crystal, symmetry, theory, distance to the next valence band [eV]
Rh₃ReGaLaO₁₁, No. 114, ML-r2SCAN, 0.010
HfAsPO7, Pnma, ML-r2SCAN, 0.001